Learned estimates of DFT results for possibly hypothetical materials (not calculations)

NiAlIO6 [R-3m] by ML-r2SCAN → me* 0.5 m0
amorphous Lu1O1.29N0.14 on AlGaAs2 by ML-r2SCAN with hybrid band edges (remark: a learned potential made the glass; this method failed a lab check) → conduction-band edge of Lu₁O₁.₂₉N₀.₁₄ above that of AlGaAs₂ 1.1 eV